Machine-learning estimates, not calculations

## Ge, P hopping between interstitial positions, q = +3
ML-predicted r2SCAN results
migration barrier: 1.27 eV

## TiN, migration of the Al_N–V_N pair
ML-r2SCAN results
migration barrier: 4.02 eV

## SiC (space group P6₃mc, #186), N hopping between interstitial positions, 4H, q = -3
surrogate r2SCAN results
migration barrier: 2.43 eV

## YF₃ (space group Pnma, #62), Cu hopping between interstitial positions, orthorhombic, q = +1
ML-estimated r2SCAN results
migration barrier: 1.09 eV

## Al₂O₃ (space group R3̄c, #167), Co hopping between interstitial positions, corundum, q = +2
ML-estimated r2SCAN results
migration barrier: 3.16 eV

## zinc telluride, vacancy-mediated B diffusion on the Zn sublattice, charge state -1
ML-HSE06 results
migration barrier: 1.99 eV

## Mo, migration of the F_Mo–V_Mo pair
ML-r2SCAN results
migration barrier: 1.19 eV

## Ga₂O₃ (space group C2/m, #12), W hopping between interstitial positions, β-phase, q = +4
estimated r2SCAN results
migration barrier: 1.49 eV